* AgMg (110) on a ditantalum silicide (101) substrate: ML-r2SCAN+rVV10 (remark: this method failed a lab check) ideal work of separation (W_sep) 2.6 J/m^2
* Cu3Au (111) on an indium tantalate (−111) substrate: ML-r2SCAN+rVV10 (remark: this method failed a lab check) ideal work of separation (W_sep) 1.1 J/m^2
* cadmium (0001) on a lanthanum oxyorthosilicate (100) substrate: ML-r2SCAN+rVV10 (remark: this method failed a lab check) ideal work of separation (W_sep) 0.7 J/m^2
* cadmium (0001) on a molybdenum dioxide (100) substrate: ML-r2SCAN+rVV10 (remark: this method failed a lab check) ideal work of separation (W_sep) 0.8 J/m^2